Surrogate-model predictions

When cubic Na (110) on top of cubic Cs (100) is calculated with ML-estimated r2SCAN+rVV10, the interfacial work of separation is 0.23 J/m².
We ran ML-estimated r2SCAN+rVV10 on Immm Ti3B4(001) on Pnnm RuSb2(110) (remark: this method failed a lab check: work of separation) and found that its interfacial work of separation is 2.51 J/m².
We ran ML-estimated r2SCAN+rVV10 on hexagonal Mg (0001) on top of orthorhombic SrCaSi (001) (remark: this method failed a lab check: work of separation) and found that its interfacial work of separation is 0.98 J/m².
We ran ML-estimated r2SCAN+rVV10 on monoclinic ZrS₃ (001) on top of cubic CuCl (110) and found that its interfacial work of separation is 0.53 J/m².